crystal  symmetry  method  remark  result
amorphous Ge5Se67Te28  -  ML-r²SCAN+rVV10  a learned potential made the glass  gravimetric density 4.7 g/cc
Ac4Be3O9  P2_12_12_1, no. 19  ML-r²SCAN+rVV10  -  static k value 22
P-4m2 InGaAs2 (100) [zincblende (110)] with a Fm-3m silver bromide (100) overlayer  -  ML-r²SCAN+rVV10 with HSE06 band edges  -  valence band offset ΔEv (positive if lower in the substrate) -1.0 eV
amorphous W53Ag47 oxide  -  ML-r²SCAN+rVV10  a learned potential made the glass  gravimetric density 7.3 g/cc